(100) monoclinic EuGa3(BO3)4 surface in No. 5 / ML-DFT-r2SCAN / E_vac − E_VBM: 7.23 eV
tetragonal ZrPb9O20 in No. 139 / ML-DFT-r2SCAN / static k value: 24.2
monoclinic ZnAs2 in No. 15, V_{As} center / ML-DFT-HSE06 (remark: further charges may be stable) / ε(0/+) − E_v: 0.49 eV
Hg solute in Rh at 450 K / ML-DFT-r2SCAN / ΔG_seg (bulk → GB): -0.74 eV
single-layer GaTe on a VN (100) electrode / ML-r2SCAN+rVV10 / work of adhesion W_adh for rigid separation: 0.40 J m⁻²
interface between PtIn2 and Si (111), with O segregated at the interface / ML-DFT-r2SCAN / areal energy density of the interface: -0.45 J m⁻²
In0.3125Ga0.6875P/Al0.9375Ga0.0625P on GaAs(001) / ML-HSE06+SOC (remark: this method failed a lab check) / valence band step from Al0.9375Ga0.0625P to In0.3125Ga0.6875P: 0.44 eV
a-Ta2O5-SiO2-Al2O3 (molar ratio 39:58.2:2.8) / ML-DFT-r2SCAN (remark: a learned potential made the glass) / estimated electronic band gap taking tail states into account: 3.85 eV
(11-20) rhombohedral Hg3TeO6 surface in No. 148 / ML-DFT-r2SCAN / E_vac − E_VBM: 6.52 eV
I4/mmm TaNi2(001) on Fm-3m PbS(100) / ML-r2SCAN+rVV10 with HSE06 band edges (remark: this method failed a lab check) / Schottky barrier height for electrons: -0.04 eV
cubic ZnS (110) contacted by cubic Nb3Pt (100) / ML-r2SCAN+rVV10 with HSE06 band edges (remark: this method failed a lab check) / Schottky barrier height for electrons: 1.21 eV
B4AsP3 in Pmn21 / ML-DFT-r2SCAN / estimated electronic band gap: 1.18 eV
monoclinic ZnCaSn2O6 in No. 10 / ML-DFT-r2SCAN / effective hole mass: 3.09 m_e
a-Ta2O5-TiO2-Nb2O5 (molar ratio 50.4:40:9.6) / ML-DFT-r2SCAN (remark: a learned potential made the glass) / static dielectric constant: 21.8
Ca6Mg4Cu25Au25 in R-3, neutral Au vacancy, Au-rich / ML-DFT-r2SCAN / defect formation energy: 0.79 eV
interface between AuSn and Cd2SeTe (110) / ML-DFT-r2SCAN / areal energy density of the interface: 0.51 J m⁻²